Surrogate-model predictions

{"formula": "2H-WSe2", "sg": "P63/mmc", "case": "P on Se's site next to Zr on W's site", "xc": "ML-estimated HSE06", "binding energy for (P(Se)–Zr(W))× formed from P(Se)× + Zr(W)× (isolated defects minus complex) [eV]": 0.28}
{"formula": "zinc blende ZnS", "case": "pair made of substitutional Ag on the Zn site and the N interstitial", "xc": "surrogate HSE06", "binding energy for (Ag(Zn)–N(i))× formed from Ag(Zn)′ + N(i)• (isolated defects minus complex) [eV]": 0.92}
{"formula": "beta-gallium oxide", "case": "pair made of substitutional Mo on the Ga site and an O self-interstitial", "xc": "estimated HSE06", "binding energy for (Mo(Ga)–O(i))••• formed from Mo(Ga)•• + O(i)• (isolated defects minus complex) [eV]": -0.04}
{"formula": "zinc blende gallium antimonide", "case": "pair made of substitutional Na on the Ga site and substitutional Te on the Sb site", "xc": "ML-estimated HSE06", "binding energy for (Na(Ga)–Te(Sb))′ formed from Na(Ga)′′ + Te(Sb)• (isolated defects minus complex) [eV]": 0.87}
{"formula": "monoclinic hafnium oxide", "case": "pair made of substitutional B on the Hf site and substitutional Ca on the Hf site", "xc": "ML-estimated HSE06", "remark": "shallow levels aren't counted", "(−/3−) level relative to the valence band maximum [eV]": 1.92}
{"formula": "α-quartz germanium dioxide", "case": "N interstitial migration, q=-3", "xc": "estimated r²SCAN", "migration barrier [eV]": 1.57}
{"formula": "4H-silicon carbide", "case": "pair made of substitutional Ca on the Si site and substitutional Ga on the Si site", "xc": "ML-predicted HSE06", "remark": "shallow levels aren't counted", "(−/2−) level relative to the valence band maximum [eV]": 1.37}
{"formula": "romarchite (tin monoxide)", "case": "pair made of substitutional Ge on the Sn site and substitutional Y on the Sn site", "xc": "ML-HSE06", "binding energy for (Ge(Sn)–Y(Sn))• formed from Ge(Sn)× + Y(Sn)• (isolated defects minus complex) [eV]": 0.09}
{"formula": "alpha-gallium nitride", "case": "pair made of substitutional Cd on the Ga site and substitutional Hf on the Ga site", "xc": "ML-estimated HSE06", "binding energy for Fermi level in the middle of the gap (isolated defects minus complex) [eV]": 0.56}
{"formula": "ZB gallium arsenide", "case": "pair made of substitutional La on the Ga site and substitutional Si on the Ga site", "xc": "ML-predicted HSE06", "binding energy for neutral pair from neutral constituents (isolated defects minus complex) [eV]": 0.13}
{"formula": "InGaZnO4", "sg": "P2/m", "case": "Na on In's site next to interstitial F, an ordered alloy", "xc": "estimated HSE06", "remark": "shallow levels aren't counted", "donor ionization energy (+/0) [eV]": 2.52}
{"formula": "w-aluminum nitride", "case": "pair made of substitutional C on the Al site and substitutional Fe on the Al site", "xc": "ML-estimated HSE06", "binding energy for neutral pair from neutral constituents (isolated defects minus complex) [eV]": 1.79}
{"formula": "zinc-blende SiGe", "sg": "F-43m", "case": "Mg on Ge's site next to Sn on Si's site, an ordered alloy", "xc": "ML-predicted HSE06", "binding energy for Fermi level at the valence band maximum (isolated defects minus complex) [eV]": 0.59}
{"formula": "α-quartz silica", "sg": "#154", "case": "pair made of substitutional I on the O site and substitutional P on the Si site", "xc": "surrogate HSE06", "binding energy for (I(O)–P(Si))•• formed from I(O)• + P(Si)• (isolated defects minus complex) [eV]": -0.98}
{"formula": "bixbyite indium oxide", "case": "pair made of substitutional B on the In site and substitutional N on the O site", "xc": "ML-estimated HSE06", "remark": "shallow levels aren't counted", "(3+/2+) level's depth below the conduction band minimum [eV]": 1.03}
{"formula": "α-alumina", "sg": "#167", "case": "pair made of substitutional Ga on the Al site and the Mn interstitial", "xc": "ML-HSE06", "binding energy for Fermi level at the conduction band minimum (isolated defects minus complex) [eV]": 0.2}